Machine-learning estimates, not calculations

Calculations on the TaN(10-10) (P-6m2)/Gd2BiO2(101) (I4/mmm) interface with estimated r2SCAN+rVV10 yield a work of separation per unit area of 1.12 J/m2.
With estimated r2SCAN+rVV10, we obtain for the Ag(111) (Fm-3m)/K2MgH4(001) (I4/mmm) interface (remark: this method failed a lab check: work of separation) a work of separation per unit area of 0.5 J/m2.
Calculations on the TaIr3(110) (Pm-3m)/Co2B(101) (I4/mcm) interface with estimated r2SCAN+rVV10 yield a work of separation per unit area of 5.29 J/m2.
Calculations on Cr(110)/InTaO4(010) with estimated r2SCAN+rVV10 (remark: this method failed a lab check: a work of adhesion's change between two substrates) yield an interface separation energy of 2.36 J/m2.
With estimated r2SCAN+rVV10, we obtain for the MgSe2(100) (Pa-3)/Y2Si2O7(010) (C2/m) interface a work of separation per unit area of 0.68 J/m2.
Calculations on Pa-3 PdAs2(110) on Fd-3m Fe3O4(100) with estimated r2SCAN+rVV10 yield a work of separation per unit area of 1.22 J/m2.
With estimated r2SCAN+rVV10, we obtain for RuAl(110)/LaOCl(001) (remark: this method failed a lab check: a work of adhesion's change between two substrates) an interface separation energy of 0.59 J/m2.
With estimated r2SCAN+rVV10, we obtain for the Mo(110) (Im-3m)/ZrPtGe(100) (Pnma) interface a work of separation per unit area of 4.02 J/m2.